# Learned estimates of DFT results

* Mg8TiFePdRh4 (Cmm2): ML-r²SCAN AU 0.35
* ZnSnHgSbAs5 (P2_1/c), for T = 300 K: ML-r²SCAN lattice part of the thermal conductivity along c 1.26 W/m-K